* cubic YN (Fm-3m), zirconium replacing yttrium, in the growth that favours it most: ML-r2SCAN with HSE06 band edges (remark: further charges may be stable) midgap formation energy -0.93 eV
* AgCuHgGeTe4 (I-4), interstitial H: an ML model of the study of a defect (r2SCAN, against HSE06's band edges) (remark: further charges may be stable) defect formation energy at mid-gap under the most favorable growth conditions 1.46 eV
* orthorhombic InGa3Ge2Te8 (P212121), tellurium antisite on the germanium site, in the growth that favours it most: ML-r2SCAN+rVV10 with HSE06 band edges (remark: further charges may be stable) midgap formation energy 1.20 eV
* monoclinic Cu2CdGeTeSe3 (Cm), iron replacing germanium, in the growth that favours it most: ML-r2SCAN+rVV10 with HSE06 band edges (remark: further charges may be stable) midgap formation energy 0.79 eV
* monoclinic Zn2Ge2As3P (C2), beryllium replacing zinc, in the growth that favours it most: ML-r2SCAN with HSE06 band edges (remark: further charges may be stable) midgap formation energy 0.10 eV
* hexagonal ZnS (P63mc), aluminum replacing zinc, in the growth that favours it most: ML-r2SCAN+rVV10 with HSE06 band edges (remark: further charges may be stable) midgap formation energy -0.31 eV
* triclinic Bi7Ta3O18 (P1), fluorine replacing oxygen, in the growth that favours it most: ML-r2SCAN with HSE06 band edges (remark: further charges may be stable) midgap formation energy -0.14 eV
* La3BeSbS7 (P63), S on La's site, in the growth that favours it most: ML-r2SCAN with HSE06 band edges (remark: further charges may be stable) midgap formation energy 1.54 eV
* tetragonal Cd3ZnTe4 (I-42m), cobalt replacing zinc, in the growth that favours it most: ML-r2SCAN+rVV10 with HSE06 band edges (remark: further charges may be stable) midgap formation energy 0.34 eV
* bytízite (Cu3SbSe3), indium replacing copper, in the growth that favours it most: ML-r2SCAN with HSE06 band edges (remark: further charges may be stable) midgap formation energy 1.63 eV
* monoclinic Sr2Sc2O5 (C2/m), magnesium replacing scandium: an ML model of the study of a defect (r2SCAN, against HSE06's band edges) (remark: further charges may be stable) defect formation energy at mid-gap under the most favorable growth conditions -0.28 eV
* cubic Ga4Sb3As (P-43m), hydrogen interstitial: an ML model of the study of a defect (r2SCAN+rVV10, against HSE06's band edges) (remark: further charges may be stable) defect formation energy at mid-gap under the most favorable growth conditions 1.88 eV